Crystal, Space group, Case, Functional, Surface energy γ [J/m²]
MgCdP2O7, R-3m, (0001) surface, ML-r2SCAN meta-GGA, 0.82
(301)-oriented Ta2Hg surface, I4/mmm, -, ML-r2SCAN meta-GGA, 1.93
(0001)-oriented Mg3SrSb2O9 surface, P63/m, -, ML-r2SCAN meta-GGA, 1.13
(110)-oriented Ag2BeSnS4 surface, I-4, -, ML-r2SCAN meta-GGA, 0.58
(0001)-oriented Nb4C3Te2 surface, R3m, -, ML-r2SCAN meta-GGA, 0.07
GeWO4, P2/c, (120) surface, ML-r2SCAN meta-GGA, 0.31
Ru15IrSi16, Fm-3m, (331) surface, ML-r2SCAN meta-GGA, 1.90
Ca2SiO4, Pbam, (101) surface, ML-r2SCAN meta-GGA, 0.74
(110)-oriented RaMg2S3 surface, Cmc21, -, ML-r2SCAN meta-GGA, 0.52
(10-11)-oriented YNb6Rh6 surface, P6/mmm, -, ML-r2SCAN meta-GGA, 2.30
(011)-oriented BaCd2Se3 surface, Immm, -, ML-r2SCAN meta-GGA, 0.40
LiVGa2Rh2, Pmm2, (101) surface, ML-r2SCAN meta-GGA, 1.59
(11-1)-oriented MgPdF4 surface, C2/c, -, ML-r2SCAN meta-GGA, 0.66
(111)-oriented Zr2Co surface, Fd-3m, -, ML-r2SCAN meta-GGA, 1.85
(110)-oriented TaHf4 surface, I4/mmm, -, ML-r2SCAN meta-GGA, 1.94
(110)-oriented CaScGe surface, P4/nmm, -, ML-r2SCAN meta-GGA, 0.90